Machine-learning estimates for known or invented materials (not calculations):

ML-r²SCAN run on orthorhombic Zn3AsN (Imma) finished: magnetization M = 0.000 μ_B/atom
ML-r2SCAN+rVV10 run on C15H11BrO2S (P-1) finished: magnetization M = 0.000 μ_B/atom